Surrogate-model predictions

body-centered cubic W(110) with a tetragonal NbP(101) overlayer
functional: estimated r²SCAN+rVV10
work of separation W_sep: 4.48 J/m2

monoclinic MoTe₂(001) with a fcc Cu(111) overlayer
functional: estimated r²SCAN+rVV10
work of separation W_sep: 1.16 J/m2

Cu(111) coating on FeSi-type RhSi(110)
functional: estimated r²SCAN+rVV10
remark: this method has passed no lab check, and failed one on pairs that react
work of separation W_sep: 3.09 J/m2

CuAu(101) coating on tugarinovite-type MoO₂(100)
functional: estimated r²SCAN+rVV10
remark: this method has passed no lab check, and failed one on pairs that react
work of separation W_sep: 1.28 J/m2

orthorhombic perovskite NaMgF₃(101) with a rhombohedral LiPb(101̄1) overlayer
functional: estimated r²SCAN+rVV10
remark: this method failed a lab check: work of separation
work of separation W_sep: 0.75 J/m2

orthorhombic Ag₂SiO₃(001) with a cubic SiGe(110) overlayer
functional: estimated r²SCAN+rVV10
work of separation W_sep: 2.23 J/m2

rutile-type IrO₂(100) with a bct In(101) overlayer
functional: estimated r²SCAN+rVV10
work of separation W_sep: 2.24 J/m2

cubic Li₂Te(111) with a CsCl-type ErMg(111) overlayer
functional: estimated r²SCAN+rVV10
remark: this method failed a lab check: work of separation
work of separation W_sep: 0.93 J/m2

orthorhombic Hf₃AlN(001) with a C49 HfGe₂(021) overlayer
functional: estimated r²SCAN+rVV10
work of separation W_sep: 2.72 J/m2

Zn(0001) coating on C(110) (diamond type)
functional: estimated r²SCAN+rVV10
remark: this method failed its lab check
work of separation W_sep: 2.5 J/m2

cubic ScAuSn(100) with a face-centered cubic Au(100) overlayer
functional: estimated r²SCAN+rVV10
remark: this method failed a lab check: work of separation
work of separation W_sep: 2.46 J/m2

trigonal SiO₂(011̄1) with a cubic Mo₃Si(110) overlayer
functional: estimated r²SCAN+rVV10
remark: this method failed a lab check: work of separation
work of separation W_sep: 2.62 J/m2